Predictions of a model fitted to DFT (not first-principles results)

With ML-HSE06 + SOC, we obtain for the In$_{0.1875}$Al$_{0.625}$Ga$_{0.1875}$P–GaAs heterointerface, strained to GaAs (001) (remark: this method failed a lab check) a VBO (In$_{0.1875}$Al$_{0.625}$Ga$_{0.1875}$P relative to GaAs) of -0.75 eV.